Estimated by a model fitted to DFT

compound & method & remark & work of separation [J/m2] \\
\hline
Fm-3m VN(100) on I4/mmm In(001) & ML-r²SCAN+rVV10 & - & 0.86 \\
P4/mmm NbRu(111) on top of Fm$\bar{3}$m TiC(100) & ML-r²SCAN+rVV10 & - & 3.5 \\
Pm-3m VIr3(100) on P63/mmc LaSeF(10-10) & ML-r²SCAN+rVV10 & this method failed a lab check: work of separation & 0.99 \\
P2$_1$/m Ir$_4$Si$_5$(001) on top of Im$\bar{3}$m Na(100) & ML-r²SCAN+rVV10 & - & 1.46 \\
Pm-3m TiRu(100) on I41/amd Sn(100) & ML-r²SCAN+rVV10 & - & 3.86 \\
Fm$\bar{3}$m Ni(110) on top of P6$_3$/mmc Ti(0001) & ML-r²SCAN+rVV10 & - & 5.8 \\
Pm$\bar{3}$m TbMg(111) on top of Fm$\bar{3}$m NbN(100) & ML-r²SCAN+rVV10 & - & 2.11 \\
I$\bar{4}$2d CuAlTe$_2$(110) on top of Fm$\bar{3}$m PbS(110) & ML-r²SCAN+rVV10 & - & 0.92 \\
Pm-3m ScPd3(111) on Pm-3m Pd3Sn(100) & ML-r²SCAN+rVV10 & - & 3.41 \\
Fm$\bar{3}$m VN(100) on top of Im$\bar{3}$m Cs(111) & ML-r²SCAN+rVV10 & - & 0.45 \\
C2/m Ni3Sn4(20-1) on Fm-3m Ir(111) & ML-r²SCAN+rVV10 & - & 3.55 \\
Pbcn W2C(101) on Fm-3m Li2Se(111) & ML-r²SCAN+rVV10 & this method failed a lab check: work of separation & 1.35 \\